ML estimates for materials that may not exist (not first-principles results).

Task: estimate the ML-r²SCAN+rVV10 result for a-Nb0.69Hf0.31O2.345 (remark: a learned potential made the glass).
Answer: volumetric mass density 5.54 g/cm3

Q: What does ML-r²SCAN+rVV10 give for amorphous Ge49Sb12Te39 (remark: a learned potential made the glass)?
A: The volumetric mass density is 5.56 g/cm3.

Task: estimate the ML-r²SCAN+rVV10 result for melt-quenched amorphous silicon niobium oxide (Nb/(Si+Nb) = 0.44) (remark: a learned potential made the glass).
Answer: volumetric mass density 3.08 g/cm3

Q: What does ML-r²SCAN+rVV10 give for a-Sn0.77Si0.23O2 (remark: a learned potential made the glass)?
A: The volumetric mass density is 5.53 g/cm3.

Task: estimate the ML-r²SCAN+rVV10 result for amorphous Zr69Mg17Hf14 oxide (remark: a learned potential made the glass).
Answer: volumetric mass density 5.83 g/cm3

Task: estimate the ML-r²SCAN+rVV10 result for a-Nb0.79Pb0.21O2.185 (remark: a learned potential made the glass).
Answer: volumetric mass density 5.09 g/cm3

Task: estimate the ML-r²SCAN+rVV10 result for a-Bi0.69Nb0.31O1.81 (remark: a learned potential made the glass).
Answer: volumetric mass density 7.35 g/cm3

Q: What does ML-r²SCAN+rVV10 give for amorphous Si57Ge20B12P11 oxide (remark: a learned potential made the glass)?
A: The volumetric mass density is 2.54 g/cm3.

Task: estimate the ML-r²SCAN result for amorphous Si35Ni38Zr19B8 (remark: a learned potential made the glass).
Answer: volumetric mass density 6.31 g/cm3

Q: What does ML-r²SCAN+rVV10 give for a-SiInHfAlOxNy (Si:In:Hf:Al = 55:18:17:10, O:N = 72:28) (remark: a learned potential made the glass)?
A: The volumetric mass density is 4.72 g/cm3.

Q: What does ML-r²SCAN+rVV10 give for amorphous Sn71Zr17In12 oxide (remark: a learned potential made the glass)?
A: The volumetric mass density is 6.40 g/cm3.

Q: What does ML-r²SCAN+rVV10 give for amorphous La34Al26Y25Hf15 oxide (remark: a learned potential made the glass)?
A: The volumetric mass density is 5.84 g/cm3.